# Properties predicted by machine learning for materials that may not exist

Compound; Functional; Remark; Work of adhesion [J/m^2]
V2PtS6 in bilayer form; ML-r²SCAN+rVV10; this method failed a lab check; 0.363
InTe in bilayer form; ML-r²SCAN+rVV10; this method failed a lab check; 0.229